Estimates for ideal, clean interfaces

Q: What does ML-predicted r²SCAN+rVV10 give for NbRu (101)/InAs (100) (remark: this method failed a lab check: work of separation)?
A: The work of separation is 2.7 J/m².

Q: What does ML-predicted r²SCAN+rVV10 give for Hf3Al3C5 (0001)/Ta2Ni (110)?
A: The work of separation is 3.9 J/m².

Q: What does ML-predicted r²SCAN+rVV10 give for YScO3 (001)/MnSe (100)?
A: The work of separation is 1.2 J/m².

Q: What does ML-predicted r²SCAN+rVV10 give for TaSb2 (20-1)/ZrSi2 (010)?
A: The work of separation is 2.4 J/m².

Task: estimate the ML-predicted r²SCAN+rVV10 result for the Ce (111)/α-cristobalite-structured SiO2 (001) interface (remark: this method failed a lab check: a work of adhesion's change between two substrates).
Answer: work of separation 2.8 J/m²

Q: What does ML-predicted r²SCAN+rVV10 give for MoP (0001)/β-W (110)?
A: The work of separation is 5.3 J/m².

Q: What does ML-predicted r²SCAN+rVV10 give for P63/mmc InSe(0001) on I4/mmm Rb2HgO2(001)?
A: The work of separation is 0.2 J/m².

Q: What does ML-predicted r²SCAN+rVV10 give for TaB2 (10-11)/WN (10-10)?
A: The work of separation is 1.8 J/m².

Task: estimate the ML-predicted r²SCAN+rVV10 result for the Ta (110)/quartz-structured SiO2 (0001) interface (remark: this method failed a lab check: a work of adhesion's change between two substrates).
Answer: work of separation 0.2 J/m²

Task: estimate the ML-predicted r²SCAN+rVV10 result for Zr3Te (110)/Co2MnGe (110).
Answer: work of separation 4 J/m²

Q: What does ML-predicted r²SCAN+rVV10 give for ZrGe (001)/BaCu2S2 (100) (remark: this method failed a lab check: work of separation)?
A: The work of separation is 2 J/m².

Q: What does ML-predicted r²SCAN+rVV10 give for Fm-3m ZrN(100) on P63/mmc Tb(0001)?
A: The work of separation is 2.2 J/m².

Q: What does ML-predicted r²SCAN+rVV10 give for TiSi2 (111) [Fddd]/ZrIr3 (110)?
A: The work of separation is 5.2 J/m².

Task: estimate the ML-predicted r²SCAN+rVV10 result for P-6m2 TaN(10-11) on P4/mmm NbIr(101).
Answer: work of separation 4.4 J/m²

Task: estimate the ML-predicted r²SCAN+rVV10 result for tetragonal MoO2 (100)/Ni (111).
Answer: work of separation 1.7 J/m²

Q: What does ML-predicted r²SCAN+rVV10 give for P63/mmc Nb2AlC(10-10) on P21/m Pt6Si5(001)?
A: The work of separation is 2.7 J/m².

Task: estimate the ML-predicted r²SCAN+rVV10 result for GaS (0001)/NaI (100).
Answer: work of separation 0.2 J/m²

Task: estimate the ML-predicted r²SCAN+rVV10 result for Bi2Ru2O7 (100)/In (110).
Answer: work of separation 1.8 J/m²

Q: What does ML-predicted r²SCAN+rVV10 give for Fm-3m PbTe(100) on P21/c Ag2SiS3(001)?
A: The work of separation is 0.6 J/m².

Task: estimate the ML-predicted r²SCAN+rVV10 result for Zr(0001) on Mo2C(101) (ζ-Fe2N structure) (remark: this method has passed no lab check, and failed one on pairs that react).
Answer: work of separation 4.6 J/m²

Task: estimate the ML-predicted r²SCAN+rVV10 result for NbGe2 (0001)/InAs (110) (remark: this method failed a lab check: work of separation).
Answer: work of separation 1.3 J/m²

Q: What does ML-predicted r²SCAN+rVV10 give for Ta2GaC (0001)/Pd13Te3 (111)?
A: The work of separation is 4.3 J/m².

Task: estimate the ML-predicted r²SCAN+rVV10 result for I4/mmm VNi3(112) on P6222 NbGe2(0001).
Answer: work of separation 4.4 J/m²

Task: estimate the ML-predicted r²SCAN+rVV10 result for Ni3Si (100)/tetragonal BaTiO3 (100) (remark: this method failed a lab check: work of separation).
Answer: work of separation 2.5 J/m²

Q: What does ML-predicted r²SCAN+rVV10 give for P63/mmc Nb2GaC(0001) on R-3m Y2C(10-14)?
A: The work of separation is 3.1 J/m².

Q: What does ML-predicted r²SCAN+rVV10 give for Ni2B (101)/WS2 (0001) (remark: this method failed a lab check: work of separation)?
A: The work of separation is 1 J/m².

Task: estimate the ML-predicted r²SCAN+rVV10 result for Ir3Ge7 (100)/cubic CdSe (100) (remark: this method failed a lab check: work of separation).
Answer: work of separation 1.1 J/m²

Task: estimate the ML-predicted r²SCAN+rVV10 result for P63/mmc TaS2(0001) on Fm-3m ThO2(111) (remark: this method failed a lab check: work of separation).
Answer: work of separation 0.6 J/m²

Task: estimate the ML-predicted r²SCAN+rVV10 result for Mn3Ga (001)/Zr3Ge (100).
Answer: work of separation 3.2 J/m²

Task: estimate the ML-predicted r²SCAN+rVV10 result for the Ni (111)/TaSi2 (10−11) interface (remark: this method has passed no lab check, and failed one on pairs that react).
Answer: work of separation 4.2 J/m²

Q: What does ML-predicted r²SCAN+rVV10 give for Mo5Si3 (110)/Ta2Se (001)?
A: The work of separation is 1.2 J/m².

Q: What does ML-predicted r²SCAN+rVV10 give for Pb (111)/Ni3N (10-11)?
A: The work of separation is 2.8 J/m².